Estimates for ideal, clean interfaces

## R-3m RbSmSe2(10-14) on C2/c SrAl4O7(001)
estimated r2SCAN+rVV10 results
work of separation: 0.87 J m⁻²

## Pm-3m ScPt(110)/P6_3mc GaN(11-20)
estimated r2SCAN+rVV10 results
remark: this method failed a lab check: work of separation
work of separation: 3.24 J m⁻²

## I4/mmm Y2BiO2(101)/P2_1/m TaSe3(001)
estimated r2SCAN+rVV10 results
work of separation: 0.97 J m⁻²

## Pm-3m BaSnO3(100) on Fm-3m CaTe(100)
estimated r2SCAN+rVV10 results
work of separation: 0.94 J m⁻²

## I4/mcm CuAl2(211)/Pa-3 PdAs2(100)
estimated r2SCAN+rVV10 results
work of separation: 1.86 J m⁻²

## Pnma Ni3B(010)/Pna2_1 ZnSiN2(100)
estimated r2SCAN+rVV10 results
remark: this method failed a lab check: work of separation
work of separation: 2.82 J m⁻²

## Fm-3m Ag(110)/P-3m1 Nd2O3(01-11)
estimated r2SCAN+rVV10 results
remark: this method failed a lab check: work of separation
work of separation: 0.87 J m⁻²

## P6_3/mcm Zr5Si3(10-11)/P6_3/mmc Dy(0001)
estimated r2SCAN+rVV10 results
work of separation: 2.73 J m⁻²

## P4/mmm MnIr(110)/R-3c GaF3(10-14)
estimated r2SCAN+rVV10 results
remark: this method failed a lab check: work of separation
work of separation: 1.49 J m⁻²

## R-3 TiNb3O6(10-11)/Cmcm AgCuS(010)
estimated r2SCAN+rVV10 results
work of separation: 0.64 J m⁻²

## TiN(001) bonded to anti-rutile-type Ti2N(110)
estimated r2SCAN+rVV10 results
remark: this method has passed no lab check, and failed one on pairs that react
work of separation: 2.17 J m⁻²

## NiAl(110) on AlF3(11−20) (rhombohedral trifluoride structure)
estimated r2SCAN+rVV10 results
remark: this method failed a lab check: a work of adhesion's change between two substrates
work of separation: 0.52 J m⁻²

## Li(110) bonded to anti-CdI2-type Nb2C(01−12)
estimated r2SCAN+rVV10 results
remark: this method has passed no lab check, and failed one on pairs that react
work of separation: 1.96 J m⁻²

## P-62m TaN(11-20) on Pm-3m LaCd(100)
estimated r2SCAN+rVV10 results
work of separation: 3.31 J m⁻²

## P63/mmc Re(0001) on I-4 Ni3P(110)
estimated r2SCAN+rVV10 results
work of separation: 3.71 J m⁻²

## P-3m1 Ag2F(10-10)/P4/mmm SrNb4O6(001)
estimated r2SCAN+rVV10 results
work of separation: 2.15 J m⁻²